Estimates, from a fitted model

At room temperature the ML-estimated C_44 of DyAl0.1Zn2.9 is approximately 58 GPa. At room temperature the ML-estimated C_44 of SrAlAs3O10 is approximately 45 GPa.